These notes report only estimates from a machine-learned model of what the named methods would give, not calculations or measurements. Some random noise has been added.

The table lists the surrogate DFT-HSE06 interstitial trapping energy for the Ru_i defect held at a vacancy with two Ga on neighbouring lattice sites in Si (elemental silicon) (remark: all defects neutral) as 2.9 eV.
Density functional theory with surrogate DFT-HSE06 puts the binding energy (neutral defects, energy released on pairing) for the (Cuᵢ + Sc_Si) complex in 3C-silicon carbide at 2.78 eV.
The surrogate r2SCAN+rVV10 number for the relaxed work of separation (impurity left on the energetically preferred surface) of the Ni (111)/Y2O3 (110) junction incorporating Ti at 11.4 atoms per nm² (remark: this method failed a lab check: a work of adhesion's change between two substrates) is about 2.4 J/m^2.
As for a Ga-site vacancy neighboring a Hf interstitial in CuAu-type In₀.₅Ga₀.₅As (long-range-ordered alloy), the E_bind for neutral defects (positive = bound) with surrogate DFT-HSE06 comes out at 4.0 eV.
Surrogate DFT-HSE06 puts the association energy (neutral defects, energy released on pairing) for the Y–Zn complex (Y(Ge)–Zn(i)) in zinc-blende Si0.5Ge0.5 (atomically ordered alloy) at 3.09 eV.
In the case of a vanadium interstitial neighboring a nitrogen interstitial in zircon-type hafnium(IV) silicate, the binding energy (neutral defects, isolated defects minus complex) from surrogate DFT-HSE06 is about 5.4 eV.
For the segregation energy (final minus initial energy as the dopant leaves the semiconductor interior for the best interface site) of Se substituting for Si where Ti2Pd3 meets Si (100) (remark: an idealized interface), surrogate DFT-r2SCAN yields about -1.89 eV.
For Bi incorporated on the O sublattice next to Pt incorporated on the Si sublattice in alpha-quartz SiO2 (P3_221, No. 154), the binding energy (positive if they attract) (between neutral defects) expected from surrogate DFT-HSE06 is about 4.7 eV.
System: Bi substituting for Si at an interface site in the NiAs/SiGe (100) stack (remark: an idealized interface); functional: surrogate DFT-r2SCAN; interface segregation energy (lowest-energy interface site minus semiconductor bulk site): -1.3 eV.
Surrogate DFT-r2SCAN segregation energy per atom (most stable interface position minus a position inside the semiconductor) for one O atom in an interstitial position sitting between the Pt5Ga3 film and the Si (100) surface (remark: an idealized interface): -0.7 eV.
[surrogate DFT-r2SCAN] The bulk-to-interface transfer energy (dopant energy at the best interface site minus that in the semiconductor) for Zn at an interstitial site at the interface that Si (110) forms with Re (hcp) (remark: an idealized interface) is -2.3 eV.
Entry for substitutional bromine on the oxygen site paired with substitutional tellurium on the oxygen site in monoclinic HZO (HfZrO4) (Pc, monoclinic, chemically ordered alloy): surrogate DFT-HSE06 pair binding energy (isolated defects minus complex) for neutral pair from neutral constituents = 0.2 eV.
Surrogate DFT-HSE06 puts the binding energy (positive if they attract) (between neutral defects) for a vacancy of N next to Na on Ga's site in wurtzite GaN (P63mc) at 4.4 eV.
The complex binding energy (neutral pair from neutral constituents, positive means attraction) obtained with surrogate DFT-HSE06 for the Ti_i-Te_C associate in zinc-blende SiC is -0.7 eV.
The table lists the surrogate DFT-HSE06 E_bind for neutral defects (isolated defects minus complex) for the Au–Nb complex (Au_Ge–Nb_Ge) in diamond-cubic Ge (Fd-3m) as about 1.23 eV.
What does surrogate DFT-HSE06 give for the total neutral-cluster binding energy of a single Se3V defect in α-Ge? about 6.4 eV.
Question: For the interface between Sb (0001) and rutile-type TiO2 (110) containing 8.4e14 atoms/cm² of O (remark: not checked against measurements), what is the relaxed work of separation (impurity left on the energetically preferred surface) in surrogate DFT-r2SCAN? Answer: 0.3 J/m^2.
